Machine-learning estimates, not calculations

Q: What does ML-predicted HSE06 give for As on P's site next to a vacancy of P in zinc-blende GaP (remark: shallow levels aren't counted)?
A: The -1/-3 ionization level above the VBM is 2.05 eV.

Q: What does ML-predicted HSE06 give for Ag at a Si site next to a K atom at an interstitial site in 4H-SiC [P63mc] (remark: shallow levels aren't counted)?
A: The -1/-2 ionization level above the VBM is 1.87 eV.